Estimated by a model fitted to DFT

Pnnm CrB4(101) on Pnma ZrPtGe(100); ML-r2SCAN+rVV10; ideal work of separation (W<sub>sep</sub>): 4.2 J/m²
Ti-ended Ti<sub>2</sub>SnC (0001) with a Cu (111) overlayer; ML-r2SCAN+rVV10 (remark: this method has passed no lab check, and failed one on pairs that react); separation work: 4.2 J/m²
B-ended TiB<sub>2</sub> (0001) with a Bi (0001) overlayer; ML-r2SCAN+rVV10 (remark: this method has passed no lab check, and failed one on pairs that react); separation work: 1.4 J/m²
Fm-3m TaC(100) on I4/mmm Y2BiO2(103); ML-r2SCAN+rVV10; ideal work of separation (W<sub>sep</sub>): 1.4 J/m²
P63/mmc Ti2GaC(0001) on Pnma ZrPtGe(001); ML-r2SCAN+rVV10; ideal work of separation (W<sub>sep</sub>): 4.5 J/m²
tetragonal Co<sub>2</sub>B (110) with a cubic Fe (110) overlayer; ML-r2SCAN+rVV10; ideal work of separation (W<sub>sep</sub>): 4.7 J/m²
cubic Nb<sub>3</sub>Au (110) with a cubic Au (111) overlayer; ML-r2SCAN+rVV10; ideal work of separation (W<sub>sep</sub>): 3.9 J/m²
Ti-ended Ti<sub>5</sub>Si<sub>3</sub> (0001) with a NiAl (110) overlayer; ML-r2SCAN+rVV10 (remark: this method has passed no lab check, and failed one on pairs that react); separation work: 2.7 J/m²
hexagonal AuSn (10-10) with a cubic CuS<sub>2</sub> (100) overlayer; ML-r2SCAN+rVV10; ideal work of separation (W<sub>sep</sub>): 0.8 J/m²
tetragonal MnIr (110) with a tetragonal Gd<sub>2</sub>BiO<sub>2</sub> (103) overlayer; ML-r2SCAN+rVV10; ideal work of separation (W<sub>sep</sub>): 2.3 J/m²
tetragonal CoSn<sub>2</sub> (110) with a cubic HfRu (110) overlayer; ML-r2SCAN+rVV10; ideal work of separation (W<sub>sep</sub>): 2.9 J/m²
I-42d SiO2(001) on Pnma ScAlO3(100); ML-r2SCAN+rVV10; ideal work of separation (W<sub>sep</sub>): 2.5 J/m²
cubic Ni (100) with a hexagonal TaB<sub>2</sub> (10-11) overlayer; ML-r2SCAN+rVV10; ideal work of separation (W<sub>sep</sub>): 4.1 J/m²
Pm-3m Cu3Au(100) on Fd-3m YNi2(111); ML-r2SCAN+rVV10; ideal work of separation (W<sub>sep</sub>): 3.5 J/m²
rhombohedral LaAlO<sub>3</sub> (11-20) with a cubic LaMg<sub>3</sub> (110) overlayer; ML-r2SCAN+rVV10 (remark: this method failed a lab check: work of separation); ideal work of separation (W<sub>sep</sub>): 1.8 J/m²
Pm-3m MgPd(111) on Pnnm PtGe2(010); ML-r2SCAN+rVV10; ideal work of separation (W<sub>sep</sub>): 2.5 J/m²
cubic AlP (111)A with a monoclinic PbTi<sub>3</sub>O<sub>7</sub> (001) overlayer; ML-r2SCAN+rVV10; ideal work of separation (W<sub>sep</sub>): 1.8 J/m²
monoclinic Sb<sub>2</sub>AsS<sub>2</sub> (20-1) with an orthorhombic CoB (110) overlayer; ML-r2SCAN+rVV10 (remark: this method failed a lab check: work of separation); ideal work of separation (W<sub>sep</sub>): 1.5 J/m²
Bi<sub>2</sub>O<sub>3</sub> (010) with a V (110) overlayer; ML-r2SCAN+rVV10 (remark: this method failed a lab check: a work of adhesion's change between two substrates); separation work: 2.2 J/m²
TiAl(101) on NiGe(210) (MnP structure); ML-r2SCAN+rVV10 (remark: this method has passed no lab check, and failed one on pairs that react); separation work: 2.8 J/m²
tetragonal Nb<sub>5</sub>Ge<sub>3</sub> (101) with a cubic Cu (111) overlayer; ML-r2SCAN+rVV10; ideal work of separation (W<sub>sep</sub>): 3.1 J/m²
cubic AlSb (110) with a cubic Cs<sub>2</sub>TeCl<sub>6</sub> (110) overlayer; ML-r2SCAN+rVV10; ideal work of separation (W<sub>sep</sub>): 0.7 J/m²
orthorhombic SrZnO<sub>2</sub> (100) with a trigonal Sc<sub>2</sub>C (0001) overlayer; ML-r2SCAN+rVV10 (remark: this method failed a lab check: work of separation); ideal work of separation (W<sub>sep</sub>): 2.3 J/m²
B-ended AlB<sub>2</sub> (0001) with a Sc (0001) overlayer; ML-r2SCAN+rVV10 (remark: this method has passed no lab check, and failed one on pairs that react); separation work: 5 J/m²